Learned estimates of DFT results for possibly hypothetical materials (not simulated directly)

compound  functional  remark  DC dielectric constant
non-crystalline Y-La-Ti-O (cation ratio Y:La:Ti = 68:23:9)  ML-r²SCAN  a learned potential made the glass  21
non-crystalline Si31.9Ba3.9O57.1N7.1  ML-r²SCAN  a learned potential made the glass  5.7
non-crystalline IZO (Zn:In = 52:48)  ML-r²SCAN  a learned potential made the glass  15
non-crystalline titanium-germanium-selenium (18 at.% Ti, 57 at.% Ge and 25 at.% Se)  ML-r²SCAN  a learned potential made the glass  22
amorphous Co67Bi33 oxide  ML-r²SCAN  a learned potential made the glass  19
non-crystalline Sn-In-Mg-W-O (cation ratio Sn:In:Mg:W = 74:15:8:3)  ML-r²SCAN  a learned potential made the glass  15
amorphous Ta50Mg41Ge9 oxide  ML-r²SCAN  a learned potential made the glass  15
amorphous Ti85S15 oxide  ML-r²SCAN  a learned potential made the glass  25
non-crystalline Hf-Al-Si-O (cation ratio Hf:Al:Si = 45:32:23)  ML-r²SCAN  a learned potential made the glass  11
non-crystalline tantalum-germanium-arsenic (33 at.% Ta, 42 at.% Ge and 25 at.% As)  ML-r²SCAN  a learned potential made the glass  20
non-crystalline In-Sn-Mg-O (cation ratio In:Sn:Mg = 63:30:7)  ML-r²SCAN  a learned potential made the glass  15
amorphous In44Zn22Ge19Sn15 oxide  ML-r²SCAN  a learned potential made the glass  14
non-crystalline Ge-Te-Si-La-O (cation ratio Ge:Te:Si:La = 43:26:19:12)  ML-r²SCAN  a learned potential made the glass  11
amorphous Mo48Zr41Ti11 oxide  ML-r²SCAN  a learned potential made the glass  17
non-crystalline (Ti0.85Si0.15)O2  ML-r²SCAN  a learned potential made the glass  23
non-crystalline gallium-indium-germanium-selenium (26 at.% Ga, 24 at.% In, 13 at.% Ge and 37 at.% Se)  ML-r²SCAN  a learned potential made the glass  21
non-crystalline Ti-Zn-Ga-O (cation ratio Ti:Zn:Ga = 47:27:26)  ML-r²SCAN  a learned potential made the glass  20
amorphous Te62La26B12 oxide  ML-r²SCAN  a learned potential made the glass  18
non-crystalline Lu39B2.9O48.2N9.9  ML-r²SCAN  a learned potential made the glass  16
amorphous Si42Mg33B25 oxide  ML-r²SCAN  a learned potential made the glass  5.7
non-crystalline germanium-antimony-selenium (9 at.% Ge, 33 at.% Sb and 58 at.% Se)  ML-r²SCAN  a learned potential made the glass  22
amorphous Ga33Ge23Se44  ML-r²SCAN  a learned potential made the glass  16
amorphous Co57Al43 oxide  ML-r²SCAN  a learned potential made the glass  11
amorphous Mo56Sc31Al13 oxide  ML-r²SCAN  a learned potential made the glass  14
amorphous Ta63Si37 oxide  ML-r²SCAN  a learned potential made the glass  11
non-crystalline germanium-antimony-tellurium (53 at.% Ge, 32 at.% Sb and 15 at.% Te)  ML-r²SCAN  a learned potential made the glass  32
non-crystalline Te-doped In2O3 (14 cation % Te)  ML-r²SCAN  a learned potential made the glass  17
amorphous Fe70Al18Ca12 oxide  ML-r²SCAN  a learned potential made the glass  13
non-crystalline Si32.5La3.8B1.9O38.3N23.5  ML-r²SCAN  a learned potential made the glass  7.5
amorphous N87Ti13 oxide  ML-r²SCAN  a learned potential made the glass  9
non-crystalline In-Hf-W-O (cation ratio In:Hf:W = 55:36:9)  ML-r²SCAN  a learned potential made the glass  18
amorphous Al65Li21Si14 oxide  ML-r²SCAN  a learned potential made the glass  8